Formula & Symmetry & System & Method & Formation enthalpy [eV] \\
\hline
Nb5Sn3 & I4/mcm & neutral Nb vacancy, Nb-rich & ML-r²SCAN & 1.55 \\
CoMg3O4 & No. 65 & neutral O vacancy, O-rich & ML-r2SCAN+U & 6.48 \\